# Surrogate-model predictions for materials that may not exist

We ran ML-r2SCAN+rVV10 on S₄Sb₃ in No. 62 and found that its predicted minimum direct energy gap is 0.64 eV.
When CoCr₃Li₄MnO₁₀ in No. 2 is calculated with ML-r2SCAN+U, the predicted minimum direct energy gap is 1.67 eV.
When Cl₂H₈N₂S₈ in No. 14 is calculated with ML-r2SCAN+rVV10, the predicted minimum direct energy gap is 2.87 eV.
We ran ML-HSE06 on Bi₃InTe₆ in No. 166 and found that its predicted minimum direct energy gap is 0.58 eV.
When Nb₄O₃₂Rb₃TlV₈ in No. 9 is calculated with ML-HSE06, the predicted minimum direct energy gap is 3.56 eV.
We ran ML-r2SCAN+rVV10 on Cl₈H₂TcTl in No. 12 and found that its predicted minimum direct energy gap is 0.34 eV.
We ran ML-HSE06 on C₁₅H₁₁IO₂S in No. 2 and found that its predicted minimum direct energy gap is 3.56 eV.
We ran ML-HSE06 on Ge₂Sb₄Sr₃ in No. 14 and found that its predicted minimum direct energy gap is 0.96 eV.
We ran ML-r²SCAN on BaLiN in No. 63 and found that its predicted minimum direct energy gap is 0.63 eV.
We ran ML-r2SCAN+rVV10 on Nb₃O₉Sb in No. 11 and found that its predicted minimum direct energy gap is 2.55 eV.
We ran ML-r2SCAN+rVV10 on K₃O₂Pd in No. 58 and found that its predicted minimum direct energy gap is 0.60 eV.
When Cl₁₂KLa₂Na₄Rb in No. 146 is calculated with ML-r2SCAN+rVV10, the predicted minimum direct energy gap is 5.18 eV.
When NiAl2C2 in P-3m1 is calculated with ML-r2SCANh, the predicted minimum direct energy gap is 1.95 eV.
We ran ML-HSE06 on Cs₂Hg₃SiTe₆ in No. 15 and found that its predicted minimum direct energy gap is 1.67 eV.
We ran ML-r²SCAN on CsIO4 in I41/a and found that its predicted minimum direct energy gap is 3.49 eV.
We ran ML-r²SCAN on Ac₆K₇O₂₆TlZr₆ in No. 1 and found that its predicted minimum direct energy gap is 2.92 eV.
We ran ML-r2SCAN+rVV10 on Bi₂MnS₄ in No. 227 and found that its predicted minimum direct energy gap is 1.75 eV.
When In₂O₄Sr in No. 132 is calculated with ML-HSE06, the predicted minimum direct energy gap is 3.00 eV.
When K2U3RuO12 in R-3m is calculated with ML-r²SCAN, the predicted minimum direct energy gap is 0.58 eV.
We ran ML-HSE06 on Br₃CuKTl in No. 11 and found that its predicted minimum direct energy gap is 3.28 eV.
We ran ML-HSE06+D3 on BHO₂ in No. 63 and found that its predicted minimum direct energy gap is 8.82 eV.
We ran ML-HSE06+D3 on BaZnOTe in P4/nmm and found that its predicted minimum direct energy gap is 1.70 eV.
When BaH₃Rb in No. 221 is calculated with ML-r2SCAN+rVV10, the predicted minimum direct energy gap is 2.58 eV.
We ran ML-r2SCAN+U on As₆O₂₄VW₃ in No. 1 and found that its predicted minimum direct energy gap is 1.12 eV.
When MoNiO₄ in No. 14 is calculated with ML-HSE06, the predicted minimum direct energy gap is 4.30 eV.
We ran ML-r2SCAN+U on Au₃Fe₄LaMnO₁₃ in No. 204 and found that its predicted minimum direct energy gap is 1.06 eV.
We ran ML-r²SCAN on Ag2HfSnO5 in Pna21 and found that its predicted minimum direct energy gap is 1.22 eV.
When As₂Fe in No. 205 is calculated with ML-r²SCAN, the predicted minimum direct energy gap is 0.48 eV.
When CsSbTe₃Zn in No. 201 is calculated with ML-r2SCAN+rVV10, the predicted minimum direct energy gap is 1.22 eV.
We ran ML-r2SCAN+U on La2W3O12 in Pbcn and found that its predicted minimum direct energy gap is 5.23 eV.
When LiGeCl3 in Pbcm is calculated with ML-r2SCAN+rVV10, the predicted minimum direct energy gap is 3.83 eV.
We ran ML-HSE06 on AlMoO₄ in No. 109 and found that its predicted minimum direct energy gap is 2.28 eV.